{"formula": "Fddd titanium disilicide (111)/Pm-3m lanthanum aluminate (110) interface", "xc": "ML-r2SCAN+rVV10 with HSE06 band edges", "remark": "this method failed a lab check", "electron Schottky barrier [eV]": 0.8}
{"formula": "Fm-3m copper(100)/R3m indium monosulfide (0001) interface", "xc": "ML-r2SCAN+rVV10 with HSE06 band edges", "remark": "this method failed a lab check", "electron Schottky barrier [eV]": -0.1}
{"formula": "P4_2/mnm iridium oxide (100)/Cmc2_1 Ag5SbS4(010) interface", "xc": "ML-r2SCAN+rVV10 with HSE06 band edges", "remark": "this method failed a lab check", "electron Schottky barrier [eV]": 0.9}
{"formula": "P4/mcc niobium tetratelluride (100)/P2_12_12_1 rubidium pentasulfide (001) interface", "xc": "ML-r2SCAN+rVV10 with HSE06 band edges", "remark": "this method failed a lab check", "electron Schottky barrier [eV]": 1.8}